Machine-learning estimates, not calculations

| compound | symmetry | system | theory | result |
|---|---|---|---|---|
| rhombohedral LaAlO3 | - | fluorine substituting for oxygen next to substitutional potassium on the aluminum sublattice | ML-estimated HSE06 | pair binding energy (F_O(+1) + K_Al(-2) → F_O–K_Al(-1)) 0.97 eV |
| cubic InP | F-43m | nearest-neighbor pair of a sodium atom at an interstitial site and a Na_In substitution | ML-estimated HSE06 | reaction energy gain for Na_In(-2) + Na_i(+1) → Na_In–Na_i(-1) 0.88 eV |
| litharge-type SnO | - | Ga on Sn's site next to interstitial Mn | surrogate HSE06 | binding energy of the +1 complex 0.99 eV |
| wurtzite GaN | P63mc | Na-on-Ga substitution next to La substituting for Ga | estimated HSE06 | binding energy (positive if they attract) (Fermi level at mid-gap) 0.08 eV |
| bixbyite In2O3 | - | first-neighbour pair formed by Ca at a site normally held by In and the B_In substitutional defect | estimated HSE06 | binding energy (positive if they attract) (B_In(+1) + Ca_In(0) → B_In–Ca_In(+1)) 0.86 eV |
| wurtzite ZnO | P63mc | first-neighbour pair formed by a single F interstitial and one O atom in place of a host Zn atom | ML-estimated HSE06 | charge-conserving binding energy for O_Zn(+1) + F_i(-1) → O_Zn–F_i(0) 1.94 eV |
| HfO2 | Pca21 | As_Hf-W_Hf pair | surrogate HSE06 | pair binding energy for a Fermi level at the conduction band's bottom -1.23 eV |
| monoclinic ZrO2 | - | I atom occupying an O site next to an extra, interstitial Li atom | estimated HSE06 | pair binding energy (I_O(+3) + Li_i(+1) + h⁺ → I_O–Li_i(+5)) -0.15 eV |
| wurtzite AlN | P63mc | Be on Al's site next to Cl on N's site | estimated HSE06 | binding energy (Fermi level at the conduction band's bottom) 1.17 eV |
| cubic GaP | - | substitutional Nb on the Ga sublattice paired with S in place of one P atom | ML-predicted HSE06 | complex binding energy with E_F at mid-gap 0.41 eV |
| α-quartz SiO2 | - | complex of the H_i defect and Y substituting for Si at nearest-neighbour separation | estimated HSE06 | binding energy (positive if they attract) (Y_Si(0) + H_i(+1) → Y_Si–H_i(+1)) 1.35 eV |
| quartz-type GeO2 | - | Ga on Ge's site next to interstitial H | ML-estimated HSE06 | binding energy of the pair in charge state 0 1.32 eV |
| diamond cubic Si | Fd-3m | Ag atom occupying a Si site next to substitutional As on the Si sublattice | surrogate HSE06 | reaction energy gain for Ag_Si(-2) + As_Si(+1) → Ag_Si–As_Si(-1) 1.35 eV |
| HfZrO4 | Pc | aluminum in place of one zirconium atom next to a vacant hafnium site, an ordered alloy | surrogate HSE06 | binding energy (Fermi level at the host's own trapped hole's level) 0.84 eV |
| fluorite CeO2 | - | Ge_Ce-Zn_Ce pair | ML-predicted HSE06 | reaction energy gain for Ge_Ce(+1) + Zn_Ce(0) → Ge_Ce–Zn_Ce(+1) 0.77 eV |
| 3C-SiC | - | S on Si's site next to interstitial Be | surrogate HSE06 | stabilization energy of the pair in S_Si(0) + Be_i(0) → S_Si–Be_i(0) 1.53 eV |